Surrogate-model predictions

film of R-3m Tl2O (0001) on P42/mnm MgH2 (100)
functional: surrogate r2SCAN+rVV10
work of separation: 0.2 J/m²

film of Fm-3m BaSe (100) on Fd-3m La2Sn2O7 (100)
functional: surrogate r2SCAN+rVV10
work of separation: 1.2 J/m²